These calculated values have been blurred a little, so none is exact

[approximate HSE06] diamond cubic Si (space group Fd-3m), Sb_Si-C_i complex: CBM-referenced depth of ε(+1/0) = 0.95 eV
[approximate HSE06] wurtzite GaN, Mn_Ga substitution paired with substitutional silicon on the gallium sublattice: binding energy of the neutral pair = 2 eV
[approximate HSE06] 4H-silicon carbide, carbon monovacancy complexed with a vanadium-for-silicon substitution: E_b ((vanadium_Si-V_C) (q = +2) from vanadium_Si (q = 0) + V_C (q = +2), isolated defects minus complex) = 0.61 eV
[approximate r2SCAN] Ga2O3, interstitial Co atom in charge state +3, β-phase (remark: r2SCAN's barrier changed by -0.31 eV from the smaller supercell to the larger, so it may not be converged in the cell's size; At the highest saddle the closed shell isn't the lowest electronic state; If the spin changes on the way, to 4 unpaired electrons, the barrier in r2SCAN in the smaller cell could be as low as 1.05 eV; In r2SCAN, in the smaller cell, this record's own spin lies at only 0.96 eV at the highest saddle of the path with 4 unpaired electrons; If the spin changes on the way, to 2 unpaired electrons, the barrier in r2SCAN could be as low as 0.83 eV; If the spin changes on the way, to 2 unpaired electrons, the barrier in HSE06 could be as low as 0.78 eV; In r2SCAN, in the smaller cell, this record's own spin lies at only 0.80 eV at the highest saddle of the path with 2 unpaired electrons): rate-limiting migration barrier (along [0 1 0]) = 1.83 eV
[approximate HSE06] InGaZnO4 (space group P2/m), vacancy on the O sublattice adjacent to one Sn atom in place of a host Ga atom, an ordered alloy: binding energy evaluated at mid-gap = -0.73 eV
[approximate HSE06] SnO (space group P4/nmm), Si(i) [+2], tetragonal (remark: r2SCAN's barrier changed by +0.76 eV from the smaller supercell to the larger, so it may not be converged in the cell's size; The r2SCAN search in 216 sites also met a path whose top is at only about 1.3 eV): migration barrier (within the (0 0 1) plane) = 1.25 eV
[approximate HSE06] α-Al2O3 (space group R-3c), Hf atom occupying an Al site paired with a Zr atom occupying an Al site: energy released by the reaction Hf_Al(+1) + Zr_Al(+1) → Hf_Al–Zr_Al(+2) = -0.39 eV
[approximate HSE06] zinc-blende GaAs (space group F-43m), H atom at an interstitial site: transition level below conduction band (+1/-1) = 0.58 eV
[approximate HSE06] rhombohedral perovskite LaAlO3, N_O substitutional defect and F at a site normally held by O side by side (remark: the host may rearrange around F_O–N_O(+3); the host may rearrange around N_O(+2)): binding energy (positive if they attract) (F_O(+1) + N_O(+2) → F_O–N_O(+3)) = 0.28 eV
[approximate HSE06] Hf0.5Zr0.5O2 in hafnia's polar orthorhombic form, with Hf and Zr in alternate (001) planes, single Zr vacancy and Ta on the Hf sublattice side by side (remark: Ta_Hf–v_Zr(+1) can rearrange into a lower defect; the host may rearrange around Ta_Hf–v_Zr(+1); the host may rearrange around Ta_Hf–v_Zr(0); Ta_Hf–v_Zr can rearrange into a lower defect): transition level for +1/0 relative to the VBM = 1.18 eV
[approximate HSE06] bulk 2H-MoS2, 1NN complex of substitutional Re on the Mo site with one F atom in place of a host S atom (remark: the donor level of Re_Mo is probably too deep): pair binding energy (F_S(0) + Re_Mo(0) → F_S–Re_Mo(0)) = 0.66 eV
[approximate HSE06] wurtzite AlN (space group P63mc), Zn on the Al site paired with a missing N atom: location of ε(0/-1) above the valence band edge = 5.51 eV